Formula; Space group; Case; Theory; Result
AgNiGaCl6; P-31c; at 300 K; ML-r²SCAN; lattice thermal conductivity without isotope scattering 1.11 W m⁻¹ K⁻¹
Ra2ZnO3; Ia-3; -; ML-r²SCAN; isotopically pure average lattice thermal conductivity at 300 K (r2SCAN, BTE) 1.37 W m⁻¹ K⁻¹
Li₂TeO₄; P2₁/c, no. 14; -; ML-r²SCAN; isotopically pure average lattice thermal conductivity at 300 K (r2SCAN, BTE) 5.5 W m⁻¹ K⁻¹
Ga₅Hg₄KS₁₂; P1, no. 1; -; ML-r2SCAN+rVV10; isotopically pure average lattice thermal conductivity at 300 K (r2SCAN, BTE) 0.57 W m⁻¹ K⁻¹
Mg₅CaS₆; C2/m, no. 12; 300 K; ML-r²SCAN; lattice thermal conductivity without isotope scattering 6.3 W m⁻¹ K⁻¹
Mo₂Tl₄As₂S₁₃; I4̄3m, no. 217; 300 K; ML-r2SCAN+rVV10; lattice thermal conductivity without isotope scattering 0.315 W m⁻¹ K⁻¹
Y₃Ge₂Sb₉Se₁₉S; P4₂mc, no. 105; temperature: 300; ML-r2SCAN+D4; isotopically pure average lattice thermal conductivity at 300 K (r2SCAN, BTE) 0.61 W m⁻¹ K⁻¹
BiAs₂Rh₃S₃; Pna2₁, no. 33; 300 K; ML-r²SCAN; lattice thermal conductivity without isotope scattering 9.7 W m⁻¹ K⁻¹
Sr4Nb2CoRhO12; Pm; at 300 K; ML-r²SCAN; lattice thermal conductivity without isotope scattering 3.06 W m⁻¹ K⁻¹
ZnSr₂B₃P₅; R3̄c, no. 167; -; ML-r2SCAN+rVV10; isotopically pure average lattice thermal conductivity at 300 K (r2SCAN, BTE) 1.38 W m⁻¹ K⁻¹
Cr₂O₃H₃Cl₃; Fmmm, no. 69; 300 K; ML-r2SCAN+U; lattice thermal conductivity without isotope scattering 4.1 W m⁻¹ K⁻¹
PbSr₂Li₆O₆; R3̄, no. 148; temperature: 300; ML-r²SCAN; isotopically pure average lattice thermal conductivity at 300 K (r2SCAN, BTE) 2.16 W m⁻¹ K⁻¹
AlZnTeSe2; P65; -; ML-r²SCAN; isotopically pure average lattice thermal conductivity at 300 K (r2SCAN, BTE) 2.96 W m⁻¹ K⁻¹
AgCuInF6; P-31c; at 300 K; ML-r2SCAN+U; lattice thermal conductivity without isotope scattering 1.16 W m⁻¹ K⁻¹
Ca₄OF₆; P4₂/nmc, no. 137; 300 K; ML-r²SCAN; lattice thermal conductivity without isotope scattering 5.6 W m⁻¹ K⁻¹
TiEuLiO₄; Pbcm, no. 57; 300 K; ML-r²SCAN; lattice thermal conductivity without isotope scattering 4.4 W m⁻¹ K⁻¹
BeKP; Pnn2, no. 34; -; ML-r²SCAN; isotopically pure average lattice thermal conductivity at 300 K (r2SCAN, BTE) 5.7 W m⁻¹ K⁻¹
WVScO₇; C2/m, no. 12; 300 K; ML-r²SCAN; lattice thermal conductivity without isotope scattering 2.12 W m⁻¹ K⁻¹
BeNb2SiO8; I-4m2; temperature: 300; ML-r²SCAN; isotopically pure average lattice thermal conductivity at 300 K (r2SCAN, BTE) 11.4 W m⁻¹ K⁻¹
Ca₂BaCl₆; P3̄1m, no. 162; -; ML-r²SCAN; isotopically pure average lattice thermal conductivity at 300 K (r2SCAN, BTE) 1.18 W m⁻¹ K⁻¹
C₁₆H₃₂O₄; P1̄, no. 2; 300 K; ML-r²SCAN; lattice thermal conductivity without isotope scattering 2.21 W m⁻¹ K⁻¹
Zn₂Ba₃Te₃Se₂O₁₅; Fdd2, no. 43; 300 K; ML-r2SCAN+U; lattice thermal conductivity without isotope scattering 0.86 W m⁻¹ K⁻¹
Sm₅Ra₄Ba₆Sb₅O₃₀; R3̄, no. 148; 300 K; ML-r²SCAN; lattice thermal conductivity without isotope scattering 1.54 W m⁻¹ K⁻¹
Sr₁₂HgCs₄Sb₆P₄; I4̄2m, no. 121; -; ML-r²SCAN; isotopically pure average lattice thermal conductivity at 300 K (r2SCAN, BTE) 0.71 W m⁻¹ K⁻¹